Machine-learning estimates for materials that may not exist.

We ran ML-r²SCAN+rVV10 on the MoS₂(0001) (P6₃/mmc)/CaO₂(001) (I4/mmm) interface, lattice match 2 and found that its interfacial dipole is 0.2 eV. We ran ML-r²SCAN+rVV10 on the YScO₃(100) (Pnma)/CdSe(110) (F4̄3m) interface and found that its interfacial dipole is -0.6 eV. We ran ML-r²SCAN+rVV10 on the ZnSe(110) (F4̄3m)/GeTe(111) (Fm3̄m) interface and found that its interfacial dipole is 0.3 eV. When the Mg₃P₂(110) (Ia3̄)/InAs(110) (F4̄3m) interface, lattice match 2 is calculated with ML-r²SCAN+rVV10, the interfacial dipole is -0.5 eV. When the CuAlSe₂(110) (I4̄2d)/Y₆WO₁₂(101̄1) (R3̄) interface is calculated with ML-r²SCAN+rVV10, the interfacial dipole is 1.7 eV. When the Ba₂TiO₄(001) (P2₁/c)/NdCuS₂(110) (P2₁/c) interface is calculated with ML-r²SCAN+rVV10, the interfacial dipole is -2.2 eV. When the LaCuO₃(112̄0) (R3̄c)/BaSnO₃(110) (Pm3̄m) interface is calculated with ML-r²SCAN+rVV10, the interfacial dipole is 0.2 eV. We ran ML-r²SCAN+rVV10 on Fm-3m Ag(110) on Ibam Na3AgO2(001) and found that its interfacial dipole is 2.5 eV. We ran ML-r²SCAN+rVV10 on the GaN(112̄0) (P6₃mc)/Ba₂TiO₄(101̄) (P2₁/c) interface and found that its interfacial dipole is 1.8 eV. We ran ML-r²SCAN+rVV10 on the NbN(101̄0) (P6̄m2)/In₂O₃(100) (Ia3̄) interface and found that its interfacial dipole is 0.7 eV. We ran ML-r²SCAN+rVV10 on the Ag₂ZnSiS₄(010) (Pc)/Y₂SiO₅(111̄) (C2/c) interface and found that its interfacial dipole is 1.5 eV. When the BaH₂(001) (Pnma)/Al₂O₃(011̄2) (R3̄c) interface is calculated with ML-r²SCAN+rVV10, the interfacial dipole is -1.8 eV. We ran ML-r²SCAN+rVV10 on Imma MgB7(011) on R-3c Al2O3(0001) and found that its interfacial dipole is 1.3 eV. When the SnS₂(0001) (P3̄m1)/InP(111)A (F4̄3m) interface, lattice match 3 is calculated with ML-r²SCAN+rVV10, the interfacial dipole is 0.6 eV. When the TmTl(110) (Pm3̄m)/GaAs(110) (F4̄3m) interface is calculated with ML-r²SCAN+rVV10, the interfacial dipole is -0.7 eV. When the YNiSb(100) (F4̄3m)/BaHfN₂(001) (P4/nmm) interface is calculated with ML-r²SCAN+rVV10, the interfacial dipole is 2.6 eV. We ran ML-r²SCAN+rVV10 on P6/mmm BaAg5(0001) on Pm-3m CsBr(110) and found that its interfacial dipole is 1.4 eV. We ran ML-r²SCAN+rVV10 on Cmcm CaSO4(010) on P21/m ZrSe3(001) and found that its interfacial dipole is 0.3 eV. When the TiN(100) (Fm3̄m)/AlSb(100) (F4̄3m) interface is calculated with ML-r²SCAN+rVV10, the interfacial dipole is -1.9 eV. When the PtSi(100) (Pnma)/ZnSe(110) (F4̄3m) interface is calculated with ML-r²SCAN+rVV10, the interfacial dipole is 0.2 eV. We ran ML-r²SCAN+rVV10 on the SrTl(110) (Pm3̄m)/Li₂Te(110) (Fm3̄m) interface, lattice match 3 and found that its interfacial dipole is -0.1 eV. When the YSi₂(001) (I4₁/amd)/KTbS₂(101̄4) (R3̄m) interface, lattice match 3 is calculated with ML-r²SCAN+rVV10, the interfacial dipole is 1.1 eV. When the BaF₂(111) (Fm3̄m)/Bi₂MgO₆(110) (P4₂/mnm) interface is calculated with ML-r²SCAN+rVV10, the interfacial dipole is -1.3 eV. We ran ML-r²SCAN+rVV10 on the GaP(110) (F4̄3m)/InGaAs₂(001) (P4̄m2) [zincblende (100)] interface and found that its interfacial dipole is 0.4 eV.